At the ML model of a dielectric-dependent hybrid+SOC level, BaxSr1−xZrO3 (x = 0.5)/SrxCa1−xHfO3 (x = 0.5), coherently strained to (001)-oriented Ba0.5Sr0.5HfO3 (remark: this method failed a lab check) shows an electron barrier from the first layer into the second of 0.84 eV.
At the ML model of a dielectric-dependent hybrid+SOC level, CaSnO3/NaSbO3, coherently strained to (001)-oriented SrTiO3 (remark: this method failed a lab check) shows an electron barrier from the first layer into the second of -1.99 eV.